Machine-learning estimates, not calculations

At the estimated r2SCAN level, Re on the Nb site paired with a Nb vacancy in bcc Nb shows a diffusion barrier of 1.66 eV.